| Formula | Symmetry | Case | Functional | ΔE for site exchange of a nearby atom pair [eV] |
|---|---|---|---|---|
| Ni2GeSi | P2_1/m | (Ge_Si + Si_Ge) defect complex, charge: 0 | ML-DFT (r2SCAN) | 0.1 |